Estimates, from a fitted model

For each compound: ML-estimated polycrystalline shear modulus [gigapascals]; ML-estimated hardness [GPa]
K3AlSb2 is 8.4 1.31
MgMn3Sn4Bi2O15 is 64 6.6
TaNbV is 48.9 4.51
Pr2SrGa2O7 is 80 9.3
AlV6SiC4 is 137 6.2
Cu0.24Mn3.76 is 74 5.5
LuCo10Pt2 is 74 5.5
KGd(SO4)2 is 26.5 3.12
Ti3Si0.6Ge0.4C2 is 135 3.59
bromine trichloride is 4.41 0.451
Nb4FeRh3 is 76 6.9
In4Ni3 is 51 5.6
Li2SnB2 is 45.8 5.6
Ti0.8Mn0.2C0.95 is 182 29.4
Na8HBr7O10 is 10.9 0.97
LiNd2Pt2 is 25.9 3.52